compound  symmetry  functional  remark  highest zone-center phonon [cm⁻¹]
Ga21Ge6Mo2N  Amm2, No. 38  ML-r2SCAN  without LO-TO splitting  424
AuSbS  Cm  ML-r2SCAN+rVV10  without LO-TO splitting  312